Estimated by a model fitted to DFT

ML-HSE06 hybrid DFT gives the Cu–Na complex (Cu$_{Si}$–Na$_{i}$) in α-quartz silicon(IV) oxide (remark: shallow levels aren't counted) a transition level ε(−/0) measured from the VBM of 2.34 eV. ML-estimated HSE06 hybrid DFT gives In migration by the interstitial mechanism in GeO2 in P42/mnm (rutile, charge +3) a migration barrier of 0.59 eV. ML-predicted HSE06 hybrid DFT gives La on Hf's site next to Se on O's site in HfO2 in Pca21 (remark: shallow levels aren't counted) a transition level ε(+/3+) measured from the VBM of 1.26 eV. ML-estimated HSE06 hybrid DFT gives P on C's site next to Pd on C's site in 4H-SiC in P63mc an E$_{bind}$ (neutral pair from neutral constituents, positive if bound) of 1.58 eV. ML-estimated HSE06 hybrid DFT gives the C–In complex (C$_{Ga}$–In$_{Ga}$) in zinc-blende gallium monoarsenide an E$_{bind}$ (neutral pair from neutral constituents, positive if bound) of 0.16 eV. ML-HSE06 hybrid DFT gives the S–Zr complex (S$_{O}$–Zr$_{O}$) in monoclinic zirconium oxide an E$_{bind}$ (S$_{O}^{×}$ + Zr$_{O}^{×}$ ⇌ (S$_{O}$–Zr$_{O}$)$^{×}$, positive if bound) of 0.95 eV. ML-HSE06 hybrid DFT predicts that Fe$_{i}$ diffusion in bixbyite indium sesquioxide in Ia$\bar{3}$ (q = +1) has a migration barrier of 0.59 eV. estimated HSE06 hybrid DFT predicts that the N–Cu complex (N$_{O}$–Cu$_{i}$) in θ-aluminium oxide has an E$_{bind}$ (N$_{O}$′ + Cu$_{i}$′ ⇌ (N$_{O}$–Cu$_{i}$)′′, positive if bound) of 0.16 eV. surrogate HSE06 hybrid DFT gives the F–Li complex (F$_{As}$–Li$_{In}$) in CuAu-type GaInAs$_2$ (ordered arrangement of the alloy atoms) an E$_{bind}$ (neutral pair from neutral constituents, positive if bound) of 2.73 eV. estimated HSE06 hybrid DFT predicts that the Pt–K complex (Pt$_{Si}$–K$_{i}$) in c-elemental silicon (remark: shallow levels aren't counted) has a transition level ε(−/0) measured down from the CBM of 0.19 eV. ML-estimated HSE06 hybrid DFT gives the Ba–H complex (Ba$_{Al}$–H$_{i}$) in wurtzite aluminium nitride an E$_{bind}$ (neutral pair from neutral constituents, positive if bound) of 4.41 eV. surrogate HSE06 hybrid DFT predicts that Ag$_{i}$ diffusion in bixbyite scandium(III) oxide in Ia$\bar{3}$ (q = +2) has a migration barrier of 1.52 eV. ML-predicted HSE06 hybrid DFT gives the La–Y complex (La$_{In}$–Y$_{In}$) in indium gallium zinc oxide in P2/m (ordered arrangement of the alloy atoms) an E$_{bind}$ (La$_{In}^{•}$ + Y$_{In}^{×}$ ⇌ (La$_{In}$–Y$_{In}$)$^{•}$, positive if bound) of 0.12 eV. ML-predicted HSE06 hybrid DFT gives Si on Ga's site next to interstitial Fe in wurtzite GaN in P63mc an E$_{bind}$ (neutral pair from neutral constituents, positive if bound) of 0.06 eV. ML-estimated HSE06 hybrid DFT predicts that Li on Zr's site next to interstitial F in HfZrO4 in Pc (an ordered alloy) (remark: shallow levels aren't counted) has a transition level ε(−/0) measured from the VBM of 1.24 eV. surrogate HSE06 hybrid DFT gives the Re–Li complex (Re$_{Ga}$–Li$_{i}$) in beta-gallia an E$_{bind}$ (Fermi energy at the conduction band edge, positive if bound) of 0.1 eV. ML-estimated HSE06 hybrid DFT gives B on Al's site next to Li on Al's site in rhombohedral LaAlO3 in R-3c an E$_{bind}$ (B$_{Al}^{×}$ + Li$_{Al}$′ ⇌ (B$_{Al}$–Li$_{Al}$)′, positive if bound) of 0.47 eV. ML-HSE06 hybrid DFT predicts that the In–Zn complex (In$_{Be}$–Zn$_{Be}$) in wurtzite beryllium monoxide in P6$_3$mc has an E$_{bind}$ (neutral pair from neutral constituents, positive if bound) of 0.21 eV. estimated HSE06 hybrid DFT predicts that Al on C's site next to Ti on C's site in C in Fd-3m has an E$_{bind}$ (neutral pair from neutral constituents, positive if bound) of 1.54 eV. surrogate HSE06 hybrid DFT gives Mo migration by the interstitial mechanism in TiO2 in P42/mnm (rutile, charge +3) a migration barrier of 1.82 eV. ML-estimated HSE06 hybrid DFT gives the Be–La complex (Be$_{B}$–La$_{B}$) in boron nitride in F$\bar{4}$3m an E$_{bind}$ (Be$_{B}$′ + La$_{B}^{×}$ ⇌ (Be$_{B}$–La$_{B}$)′, positive if bound) of -0.06 eV. ML-HSE06 hybrid DFT predicts that the P–Ni complex (P$_{S}$–Ni$_{i}$) in 2H-molybdenum(IV) sulfide (remark: shallow levels aren't counted) has a transition level ε(−/0) measured from the VBM of 1.19 eV. surrogate HSE06 hybrid DFT gives the P–S complex (P$_{Si}$–S$_{O}$) in hafnon (hafnium(IV) silicate) (remark: shallow levels aren't counted) a transition level ε(3+/5+) measured from the VBM of 0.52 eV. ML-HSE06 hybrid DFT gives the Sn–Mn complex (Sn$_{Zn}$–Mn$_{i}$) in wurtzite zinc monoxide in P6$_3$mc an E$_{bind}$ (Fermi energy at mid-gap, positive if bound) of -1.04 eV.